These calculated values have been blurred a little, so none is exact

We ran approximate DFT-HSE06 on H in an interstitial position (H_i) in bromellite (beryllia) and found that its (+1/−1) transition level above the valence band is 5.66 eV.

We ran approximate DFT-HSE06 on a complex of a Sc substitutional on Si and H in an interstitial position (Sc_Si–H_i) in 4H-carborundum (P6_3mc) (remark: at or just beyond a band edge in HSE06) and found that its (+1/0) donor level above the valence band is 0.13 eV.

We ran approximate DFT-HSE06 on a complex of an As substitutional on Si and an As substitutional on Si (AsSi–AsSi) in α-quartz silicon dioxide (P3_221) (remark: the host may rearrange around As_Si–As_Si(0); the host may rearrange around As_Si–As_Si(-2)) and found that its (0/−2) transition level above the valence band is 5.1 eV.

When a complex of a Ti substitutional on Hf and H in an interstitial position (Ti_Hf–H_i) in hafnium dioxide (HfO2) (Pca2_1) is calculated with approximate DFT-HSE06, the (+2/+1) double donor level above the valence band is 0.66 eV.

We ran approximate DFT-HSE06 on interstitial F next to interstitial F in wurtzite GaN (P63mc) and found that its (−1/−2) double acceptor level above the valence band is 2.22 eV.

We ran approximate DFT-HSE06 on a complex of a F substitutional on O and a Sc substitutional on Hf (FO–ScHf) in ordered Hf0.5Zr0.5O2 (Pc) (alloy with ordered site occupancy) and found that its (+1/0) donor level above the valence band is 0.53 eV.

When a complex of a F substitutional on O and a Ti substitutional on Al (FO–TiAl) in α-aluminium oxide (R-3c) is calculated with approximate DFT-HSE06, the (0/−2) transition level above the valence band is 7.79 eV.